Estimates for ideal, clean interfaces

Q: What does ML-r2SCAN+rVV10 give for Fm-3m CsH(100) with an I4/mmm In(110) overlayer (remark: this method failed a lab check: work of separation)?
A: The ideal work of separation (W_sep) is 0.5 J/m².

Task: estimate the ML-r2SCAN+rVV10 result for Pm-3m KZnF3(110) with an Im-3m W(100) overlayer (remark: this method failed a lab check: work of separation).
Answer: ideal work of separation (W_sep) 1.64 J/m²

Q: What does ML-r2SCAN+rVV10 give for Im-3m Cs(111) with a Fm-3m Co(111) overlayer?
A: The ideal work of separation (W_sep) is 0.89 J/m².

Q: What does ML-r2SCAN+rVV10 give for I4/mcm Nb5Si3(101) with a Fm-3m Cu(110) overlayer?
A: The ideal work of separation (W_sep) is 3.3 J/m².

Q: What does ML-r2SCAN+rVV10 give for R-3m NaInS2(10-11) on Fm-3m Na2Te(110)?
A: The ideal work of separation (W_sep) is 0.42 J/m².

Q: What does ML-r2SCAN+rVV10 give for I4/mmm HfH2(101) with an I4/m Nb21S8(100) overlayer?
A: The ideal work of separation (W_sep) is 2.62 J/m².

Q: What does ML-r2SCAN+rVV10 give for Fm-3m NaCl(110) with a Fm-3m K2SiF6(110) overlayer?
A: The ideal work of separation (W_sep) is 0.43 J/m².

Task: estimate the ML-r2SCAN+rVV10 result for I4/mmm Ba2ZrS4(001) with an Im-3m W(100) overlayer (remark: this method failed a lab check: work of separation).
Answer: ideal work of separation (W_sep) 1.74 J/m²

Q: What does ML-r2SCAN+rVV10 give for Pm-3m TlBr(110) with a Fm-3m Fe3Al(110) overlayer (remark: this method failed a lab check: work of separation)?
A: The ideal work of separation (W_sep) is 0.94 J/m².

Q: What does ML-r2SCAN+rVV10 give for Fm-3m Al(100) on R-3m Ba2PCl(10-14) (remark: this method failed a lab check: work of separation)?
A: The ideal work of separation (W_sep) is 0.88 J/m².

Q: What does ML-r2SCAN+rVV10 give for I4/m Nb5Te4(100) on Pm-3n Nb3Sn(110)?
A: The ideal work of separation (W_sep) is 1.89 J/m².

Task: estimate the ML-r2SCAN+rVV10 result for Cmcm YGe3(010) with a Fd-3m HfW2(110) overlayer.
Answer: ideal work of separation (W_sep) 4.23 J/m²